Estimated by a model fitted to DFT

cubic Co2MnSi(111)/cubic YAg(111) stack; ML-r²SCAN+rVV10; interface separation energy 3.4 J/m²
cubic ZrIr3(100)/tetragonal strontium molybdate (001) stack; ML-r²SCAN+rVV10 (remark: this method failed a lab check: work of separation); interface separation energy 1.71 J/m²
P63/mmc CuS(0001) on Fdd2 Ba3P4(110); ML-r²SCAN+rVV10 (remark: this method failed a lab check: work of separation); interface separation energy 1.2 J/m²
cubic iron(110)/hexagonal manganese bismuth (10-10) stack; ML-r²SCAN+rVV10; interface separation energy 2.46 J/m²
hexagonal strontium(0001)/cubic ruthenium aluminide (110) stack; ML-r²SCAN+rVV10; interface separation energy 2.21 J/m²
cubic ScRh3(100)/cubic lithium chloride (100) stack; ML-r²SCAN+rVV10 (remark: this method failed a lab check: work of separation); interface separation energy 0.7 J/m²
Fm-3m Na2S(111) on Fm-3m LiF(100); ML-r²SCAN+rVV10; interface separation energy 0.27 J/m²
tetragonal tungsten monoboride (001)/rhombohedral bismuth telluride (0001) stack; ML-r²SCAN+rVV10 (remark: this method failed a lab check: work of separation); interface separation energy 0.78 J/m²
hexagonal niobium nitride (10-10)/orthorhombic copper diselenide (101) stack; ML-r²SCAN+rVV10; interface separation energy 0.46 J/m²
orthorhombic Cu2MgSiS4(010)/hexagonal lithium peroxide (10-10) stack; ML-r²SCAN+rVV10; interface separation energy 0.25 J/m²
hexagonal tungsten mononitride (0001)/tetragonal pentamolybdenum trisilicide (110) stack; ML-r²SCAN+rVV10; interface separation energy 6.11 J/m²
P63/mmc RhTe(10-11) on I4/mmm MoSi2(110); ML-r²SCAN+rVV10; interface separation energy 3.01 J/m²
orthorhombic TaNi3(100)/cubic Ca3SnO(110) stack; ML-r²SCAN+rVV10 (remark: this method failed a lab check: work of separation); interface separation energy 1.69 J/m²
hexagonal vanadium aluminum carbide (0001)/rhombohedral potassium lanthanum sulfide (10-11) stack; ML-r²SCAN+rVV10 (remark: this method failed a lab check: work of separation); interface separation energy 1.71 J/m²
cubic MgAu(111)/monoclinic CuAl(001) stack; ML-r²SCAN+rVV10; interface separation energy 2.27 J/m²
cubic PtIn2(110)/tetragonal pentatantalum trisilicide (110) stack; ML-r²SCAN+rVV10; interface separation energy 3.15 J/m²
tetragonal protactinium(110)/orthorhombic AlInN2(010) [wurtzite (10-10)] stack; ML-r²SCAN+rVV10 (remark: this method failed a lab check: work of separation); interface separation energy 3.96 J/m²
tetragonal iron platinum (001)/tetragonal actinium oxybromide (001) stack; ML-r²SCAN+rVV10 (remark: this method failed a lab check: work of separation); interface separation energy 0.72 J/m²
cubic niobium(110)/orthorhombic lanthanum yttrium oxide (100) stack; ML-r²SCAN+rVV10 (remark: this method failed a lab check: work of separation); interface separation energy 1.91 J/m²
cubic carbon(110)/rhombohedral RbHoO2(0001) stack; ML-r²SCAN+rVV10; interface separation energy 0.44 J/m²
Pbcm PbO(100) on P42/mnm ZnF2(101); ML-r²SCAN+rVV10; interface separation energy 0.41 J/m²
Y(0001) on MgSiN2(100) (β-NaFeO2 structure); ML-r²SCAN+rVV10 (remark: this method failed its lab check); work of interfacial separation per unit area 2.47 J/m²
tetragonal Cu2CdGeTe4(001)/cubic cesium bromide (110) stack; ML-r²SCAN+rVV10; interface separation energy 0.35 J/m²
monoclinic HZO(001) [ferroelectric hafnia (100)]/orthorhombic calcium sulfate (010) stack; ML-r²SCAN+rVV10; interface separation energy 0.74 J/m²
tetragonal niobium tetratelluride (110)/hexagonal zinc(0001) stack; ML-r²SCAN+rVV10; interface separation energy 0.46 J/m²
Fm-3m TaN(100) on Pnnm RuAs2(010); ML-r²SCAN+rVV10 (remark: this method failed a lab check: work of separation); interface separation energy 2.04 J/m²
ruthenium(0001)/La-terminated lanthanum oxyorthosilicate (010); ML-r²SCAN+rVV10 (remark: this method failed a lab check: a work of adhesion's change between two substrates); work of interfacial separation per unit area 1.13 J/m²
tungsten(100) (Pm-3n)/tetragonal indium bismuthide (001) stack; ML-r²SCAN+rVV10; interface separation energy 2.52 J/m²
Pm-3m LaPd3(111) on Pnma SrZnO2(001); ML-r²SCAN+rVV10 (remark: this method failed a lab check: work of separation); interface separation energy 1.53 J/m²
Pnma ZrPtGe(001) on I4/mmm Pt2Si(112); ML-r²SCAN+rVV10; interface separation energy 2.99 J/m²
cubic potassium magnesium hydride (110)/cubic silver chloride (100) stack; ML-r²SCAN+rVV10; interface separation energy 0.77 J/m²
hexagonal palladium monotelluride (10-11)/orthorhombic calcium sulfate (100) stack; ML-r²SCAN+rVV10 (remark: this method failed a lab check: work of separation); interface separation energy 0.29 J/m²